ML estimates.

With ML-DFT-r2SCAN, we obtain for monoclinic Cd2Si3Se7S [Cm, no. 8] a compression modulus of 19.3 GPa.

With ML-r²SCAN+rVV10, we obtain for tetragonal CdGa4As4Se [P-42m, no. 111] a compression modulus of 69 GPa.

With ML-DFT-r2SCAN, we obtain for monoclinic Au3PtBe2 [Pm, no. 6] a compression modulus of 166 GPa.

With ML-DFT-r2SCAN, we obtain for tetragonal HoMgSn [I4/mmm, no. 139] a compression modulus of 63 GPa.